# Estimates from a network trained on simulations for known or invented materials

At the ML-r2SCAN+rVV10 with HSE06 band edges level, an In(101) coating on Ca-terminated CaSnO3(010) shows a φBn of 0.37 eV.
At the ML-r2SCAN+rVV10 with HSE06 band edges level, a Sn(100) coating on GaPO4(01−12) shows a φBn of 2.42 eV.
At the ML-r2SCAN+rVV10 with HSE06 band edges level, a Rh(111) coating on corundum-type Al2O3(11−20) shows a φBn of 3.72 eV.
At the ML-r2SCAN+rVV10 with HSE06 band edges level, Ni(001) on SrO(110) (rock salt structure) shows a φBn of 1.73 eV.
At the ML-r2SCAN+rVV10 with HSE06 band edges level, a Mo(110) coating on tetragonal zirconia-type ZrO2(001) shows a φBn of 1.28 eV.
According to ML-r2SCAN+rVV10 with HSE06 band edges, an Al(111) coating on bixbyite-type In2O3(110) has a φBn of -0.49 eV.
According to ML-r2SCAN+rVV10 with HSE06 band edges, a Pd(001) coating on TiO2-terminated BaTiO3(001) has a φBn of 0.46 eV.
At the ML-r2SCAN+rVV10 with HSE06 band edges level, V(110) on BaWO4(001) (scheelite structure) shows a φBn of 1.39 eV.